Estimates, from a fitted model

# ML-estimated band gap [eV]; ML-estimated Debye temperature [K]
IrO<sub>3</sub>Rb<sub>2</sub>: 0.54 220
Bi<sub>0.16</sub>Sb<sub>1.84</sub>Se<sub>2</sub>S: 1.13 190
Na0.07K0.93AsSe2 (Cc): 1.85 160
KPm<sub>2</sub>P<sub>4</sub>AuO<sub>15</sub>: 2.97 350
Cs<sub>5</sub>Gd<sub>2</sub>I<sub>15</sub>Ni<sub>2</sub>: 1.90 110
Sn<sub>0.3</sub>Pb<sub>0.7</sub>S: 0.77 200
Tl<sub>1.85</sub>Ag<sub>0.15</sub>As<sub>2</sub>SeS<sub>3</sub>: 1.76 150
AsPd<sub>0.02</sub>S<sub>0.98</sub>: 2.16 170
Cs2Dy2GdRbS6: 3.60 240
CsCu<sub>3</sub>S<sub>2</sub>: 1.62 220
Sr<sub>3</sub>B<sub>2</sub>CrPb<sub>3</sub>O<sub>12</sub>: 2.44 280
BaTi<sub>0.55</sub>Hf<sub>0.45</sub>O<sub>3</sub>: 3.28 480
Li<sub>2</sub>TiAg<sub>2</sub>S<sub>4</sub>: 2.08 260
BaSeS3 (Pnma): 2.41 210
CsCdPSe<sub>3</sub>: 2.34 140
Na<sub>3</sub>V<sub>3</sub>Bi<sub>2</sub>O<sub>12</sub>: 2.56 320